Estimated by a model fitted to DFT

## silicon, one Se atom in place of a host Si atom and one Co atom in an interstitial position on neighbouring sites
ML-predicted HSE06 results
binding energy (positive if they attract) (Fermi level at mid-gap): 0.23 eV

## wurtzite AlN in P63mc, P on the N site next to a Zr_Al substitution
ML-predicted HSE06 results
binding energy evaluated at mid-gap: 0.02 eV